# Machine-learning estimates for possibly hypothetical materials (not first-principles results)

Compound  Symmetry  Theory  Modulus of rigidity (G) [GPa]
Cu8PdIn7Te16  P-4  ML-DFT-r2SCAN  18